ML estimates (not calculations):

LaIr<sub>2</sub>In<sub>5</sub> in Immm, orthorhombic; ML-r2SCAN; imaginary part of the dielectric constant due to interband transitions at 0.5 eV 48
Zr<sub>12</sub>SnSb<sub>3</sub> in Pmmm, orthorhombic; ML-r2SCAN; imaginary part of the dielectric constant due to interband transitions at 0.5 eV 84
ScSr<sub>2</sub>SnIn<sub>4</sub> in R-3m, rhombohedral; ML-r2SCAN; imaginary part of the dielectric constant due to interband transitions at 0.5 eV 74
Nb<sub>2</sub>AuSn in P4/mmm, tetragonal; ML-r2SCAN; imaginary part of the dielectric constant due to interband transitions at 0.5 eV 43.4